Predictions of a model fitted to DFT for known or invented materials (not first-principles results).

compound; symmetry; case; theory; remark; result
C12H14I2O2; P-1; -; ML-r²SCAN+rVV10; -; electron effective mass 3.9 m_e
(10-12)-oriented NbTa2C3 surface; P-3m1; -; ML-r²SCAN; -; vacuum work function 3.61 eV
fcc gold; -; dilute S solute; ML-r²SCAN; -; impurity solution energy relative to its pure element 1.44 eV
(110)-oriented Zr3In3Cu5Si4Pd4 surface; I-4; -; ML-r²SCAN; -; vacuum work function 4.31 eV
crystalline TaHfN2/a-ZrO2 interface, with 2 interfacial O atoms per nm²; -; -; ML-r²SCAN; a learned potential made the glass; unrelaxed W_sep 4.46 J/m2
a-SnO2–CaO (86 mol% SnO2, 14 mol% CaO); -; -; ML-r²SCAN+rVV10; a learned potential made the glass; gravimetric density 6.12 g/cm³
a-In21Ge36Te22Se21 (at.%); -; -; ML-r²SCAN with HSE06's shift; "a learned potential made the glass; this method failed a lab check"; estimated optical band gap E_g from the Tauc plot 0.37 eV
SnMo2O8; C2/m; -; ML-vdW-DF3-opt2; -; E_form -1.90 eV/atom
NbPd on amorphous HfO2; -; -; ML-r²SCAN; a learned potential made the glass; unrelaxed W_sep 2.24 J/m2
Cs6BeAl2Cd6Te14O; P-1; -; ML-r²SCAN+rVV10; -; E_form -0.89 eV/atom
a-Sb39P17Se25S19 (at.%); -; -; ML-r²SCAN; a learned potential made the glass; total dielectric constant (electronic + ionic) 26.0
magnesium metastannate (MgSnO3); R-3; Mg vacancy diffusion, ion charge: 2, path: the easiest; ML-HSE06 on a learned potential's paths; -; barrier height for migration 1.93 eV